Sr₉Mg₃Sb₄As₄ (Cm, monoclinic) / ML-r2SCAN+rVV10 / maximum longitudinal phonon frequency at the Gamma point 283 cm-1
CsSr(N₃)₃ (C2/c, monoclinic) / ML-r2SCAN / maximum longitudinal phonon frequency at the Gamma point 2280 cm-1
Cs₃OI (Pm3̄m, cubic) / ML-r2SCAN / maximum longitudinal phonon frequency at the Gamma point 266 cm-1
La₂Ti₂O₅S₂ (I4/mmm, tetragonal) / ML-r2SCAN / maximum longitudinal phonon frequency at the Gamma point 1000 cm-1
Ba10Mg2Zn3S15 (Pnma) / ML-r2SCAN+rVV10 / maximum longitudinal phonon frequency at the Gamma point 375 cm-1
Ba₂Ca₂As₂S (Pnma, orthorhombic) / ML-r2SCAN+rVV10 / maximum longitudinal phonon frequency at the Gamma point 311 cm-1
Cs2GeTe3 (C2/m) / ML-r2SCAN+rVV10 / maximum longitudinal phonon frequency at the Gamma point 262 cm-1
Ba3SrZn4F16 (Cm) / ML-r2SCAN / maximum longitudinal phonon frequency at the Gamma point 502 cm-1
Rb₄BeO₃ (P1̄, triclinic) / ML-r2SCAN+U / maximum longitudinal phonon frequency at the Gamma point 983 cm-1
KAgS (P4/nmm, tetragonal) / ML-r2SCAN / maximum longitudinal phonon frequency at the Gamma point 259 cm-1
RaSr₂Mg₃V₆TeO₂₄ (I4/m, tetragonal) / ML-r2SCAN / maximum longitudinal phonon frequency at the Gamma point 987 cm-1
Rb₂SiO₃ (C2/m, monoclinic) / ML-r2SCAN+rVV10 / maximum longitudinal phonon frequency at the Gamma point 1070 cm-1